Rough figures, taken from calculations and perturbed at random.

Within approximate HSE06, the binding energy Eb (Fermi energy at the valence band edge, > 0 is attractive) for Cu_Ga-Li_i in zinc-blende gallium monoarsenide comes to about 0.79 eV.
The approximate PBE0 result for the binding energy Eb (C_O^{•} + N_O′ -> (C_O-N_O)^{×}, > 0 is attractive) of C_O-N_O in o-hafnium(IV) oxide (Pca2_1) is about 1.59 eV.
If you need the binding energy Eb (C_Al′ + V_Al′′′ -> (C_Al-V_Al)′′′′, > 0 is attractive) for C_Al-V_Al in α-aluminum(III) oxide (R-3c) (remark: C_Al–v_Al(-4) may not be converged; v_Al can rearrange into a lower defect), approximate r2SCAN gives about -0.52 eV.
At the approximate HSE06 level, the binding energy Eb (Be_C′′ + Si_C^{×} -> (Be_C-Si_C)′′, > 0 is attractive) for Be on C's site next to Si on C's site in C (Fd-3m) is about -1.6 eV.
Approximate HSE06 predicts the binding energy Eb (Cu_Ga′ + N_As^{×} -> (Cu_Ga-N_As)′, > 0 is attractive) for Cu on Ga's site next to N on As's site in zinc-blende GaAs (F-43m) to be about 0.16 eV.
Going by approximate HSE06, the binding energy Eb (Fermi energy at mid-gap, > 0 is attractive) for C on N's site next to O on N's site in Si2N2O (Cmc21) (remark: C_N–O_N(0) has rearranged away from the named sites) should be about 1.0 eV.
If you need the binding energy Eb (C_O′ + Ge_Ga^{•} -> (C_O-Ge_Ga)^{×}, > 0 is attractive) for C_O-Ge_Ga in monoclinic gallium sesquioxide, approximate PBE0 gives 1.38 eV.
The approximate HSE06 prediction for the binding energy Eb (Pt_Si^{•} + Zn_Si′ -> (Pt_Si-Zn_Si)^{×}, > 0 is attractive) of Pt on Si's site next to Zn on Si's site in diamond cubic Si (Fd-3m) is about 1.83 eV.
Applied to Bi_Si-In_Si in diamond cubic elemental silicon, approximate HSE06 gives the binding energy Eb (Bi_Si^{•} + In_Si′ -> (Bi_Si-In_Si)^{×}, > 0 is attractive) as 0.7 eV.
The predicted binding energy Eb (Mg_Zn^{×} + N_O′ -> (Mg_Zn-N_O)′, > 0 is attractive) for Mg_Zn-N_O in zincite (zinc monoxide), using approximate r2SCAN, is -0.5 eV.
For reference, the approximate r2SCAN binding energy Eb (Cl_C^{•} + P_Si^{•} -> (Cl_C-P_Si)^{••}, > 0 is attractive) for Cl_C-P_Si in 4H-carborundum (P6_3mc) is about 0.83 eV.
